antifluorite-structured Na2O (111) covered by Ag (111) by ML-r²SCAN+rVV10 with HSE06 band edges -> φBn 2.49 eV
Cu3Au(111) on Sn-ended SrSnO3(010) (orthorhombic perovskite structure) by ML-r²SCAN+rVV10 with HSE06 band edges -> φBn 1.11 eV
rutile-structured SnO2 (110) covered by Cu (111) by ML-r²SCAN+rVV10 with HSE06 band edges -> φBn -0.15 eV
B-type pentoxide-structured Ta2O5 (110) covered by Ca (111) by ML-r²SCAN+rVV10 with HSE06 band edges -> φBn 0.53 eV
fluorite-structured SrF2 (111) covered by Ni (111) by ML-r²SCAN+rVV10 with HSE06 band edges -> φBn 3.50 eV
rutile-structured SnO2 (110) covered by Co (0001) by ML-r²SCAN+rVV10 with HSE06 band edges -> φBn -0.17 eV
Pb(111) on LiTaO3(10−10) (lithium niobate structure) by ML-r²SCAN+rVV10 with HSE06 band edges -> φBn 1.11 eV
X2 oxyorthosilicate-structured Y2SiO5 (−111) covered by Sn (100) by ML-r²SCAN+rVV10 with HSE06 band edges -> φBn 2.92 eV
Si3N4 (10−10) (α-silicon nitride type) covered by Y (0001) by ML-r²SCAN+rVV10 with HSE06 band edges -> φBn 3.28 eV
β-NaFeO2-structured MgSiN2 (100) covered by Sr (001) by ML-r²SCAN+rVV10 with HSE06 band edges -> φBn 2.64 eV
orthorhombic perovskite-structured LaScO3 (001) covered by Cu (111) by ML-r²SCAN+rVV10 with HSE06 band edges -> φBn 2.49 eV
spinel-structured MgGa2O4 (001) covered by Sc (0001) by ML-r²SCAN+rVV10 with HSE06 band edges -> φBn 0.52 eV
litharge-structured PbO (001) covered by Cu (111) by ML-r²SCAN+rVV10 with HSE06 band edges -> φBn 0.68 eV
thortveitite-structured Sc2Si2O7 (111) covered by TiAl (101) by ML-r²SCAN+rVV10 with HSE06 band edges -> φBn 1.70 eV
rutile-structured MgF2 (100) covered by Ba (110) by ML-r²SCAN+rVV10 with HSE06 band edges -> φBn 1.09 eV
X1 oxyorthosilicate-structured La2SiO5 (−101) covered by Cu (111) by ML-r²SCAN+rVV10 with HSE06 band edges -> φBn 2.84 eV